Machine-learning estimates, not calculations

According to ML-predicted HSE06, Na on the Hf sublattice next to an extra Co atom between lattice sites in monoclinic HfO2 has a pair binding energy (Na_Hf(-2) + Co_i(+2) → Na_Hf–Co_i(0)) of 2.95 eV.
At the surrogate HSE06 level, Cd on the Si site paired with substitutional Sn on the Si sublattice in low quartz (SiO2) shows a binding energy, neutral complex from neutral partners of 0.52 eV.